SnCs3F5 [Ibam, orthorhombic] by ML-r2SCAN -> low-frequency dielectric constant 10.6
TiMnNiO4 [P4322, tetragonal] by ML-r²SCAN+U and HSE06 -> low-frequency dielectric constant 17.5
AlInZnO4 [Cmcm, orthorhombic], Sn_In defect by ML-r²SCAN with HSE06 band edges (remark: further charges may be stable) -> ε(+/0) − Ev 3.31 eV
xanthoconite (Ag3AsS3), (131) slab by an ML model of the study of adsorption in HSE06 (starting from r²SCAN's structures) -> energy of hydrogen adsorption with the Heyd–Scuseria–Ernzerhof (HSE06) functional 0.61 eV
2L-GaSiTe3 by ML-r²SCAN+rVV10 (remark: this method failed a lab check) -> W_sep 0.271 J m⁻²
a-ZrO2 covered by GaW, with 4.5 interfacial O atoms per nm² by ML-r2SCAN (remark: a learned potential made the glass; this method failed a lab check) -> effective work function (EWF) 4.34 eV
V3Rh/InP(001) stack by ML-r2SCAN -> interface energy 0.30 J m⁻²
Zr2O3Se [Pca21, orthorhombic] by ML-r²SCAN+rVV10 -> K0 153 GPa
MgSe1−xTex (x = 0.875)/Cd0.875Mg0.125Se0.25Te0.75 heterojunction (substrate: Hg0.625Zn0.375Te(001)) by ML-HSE06 + spin-orbit coupling (remark: this method failed a lab check) -> VBO (MgSe0.125Te0.875 − Cd0.875Mg0.125Se0.25Te0.75) -0.53 eV
amorphous Si17.6Y8.6W8.3O50.4N15.1 by an ML model of a learned potential -> ρ_mass 4.25 g/cc
Cu3Au(111)/LaScO3(010) by ML-r²SCAN+rVV10 with HSE06 band edges -> barrier height ΦBn 3.40 eV
MAX-phase V2GaC(0001)/cubic BaSnO3(100) interface by ML-r²SCAN+rVV10 (remark: this method failed a lab check) -> ideal work of separation 3.48 J m⁻²